Estimates, from a fitted model

For each compound: ML-estimated average volume per atom [Å³]; ML-estimated bulk modulus K [GPa]; ML-estimated formation enthalpy [eV per atom]
ScP$_{2}$H$_{4}$NO$_{7}$ [P2$_{1}$/c], 10.68, 39, -2.1
AlSi2Sn2WO6, 14.74, 90, -2.2
Tm$_{3}$Al$_{5}$O$_{12}$, 10.60, 190, -3.7
RbBa$_{15}$GdGa$_{6}$Se$_{26}$, 30.5, 36, -1.8
Cr$_{4}$Y$_{2}$O$_{15}$, 15.15, 40, -2.3
Li2Ho5Si9, 18.78, 90, -0.66
Au$_{2}$Se$_{0.15}$S$_{0.85}$, 21.9, 50, -0.02
BaGaGe4O10, 13.99, 100, -2.2
BaPPd, 24.0, 73, -1.1
Cs$_{3}$Si$_{20}$Cd$_{14}$, 22.6, 54, -0.01
MnSn$_{2}$AsH$_{7}$O$_{9}$, 10.29, 56, -1.4
NaVMo2O8, 14.20, 41, -2.2
Nd$_{2}$InSi$_{2}$, 23.3, 73, -0.76
Au$_{3}$Tl$_{2}$ [P6$_{3}$/mmc], 21.4, 73, -0.06
Na$_{3}$Mo$_{3}$PH$_{4}$S$_{15}$, 21.3, 18, -0.59
La$_{6}$GaNi$_{10}$, 18.00, 90, -0.39